Learned estimates of DFT results for possibly hypothetical materials:

ML-r²SCAN run on orthorhombic H₃La₂O₉Sb₃ in Pnma finished: valence-band hole effective mass = 2.4 m_e
ML-r²SCAN+rVV10 run on orthorhombic Li₂RbSe₄Ta in Ama2 finished: valence-band hole effective mass = 1.3 m_e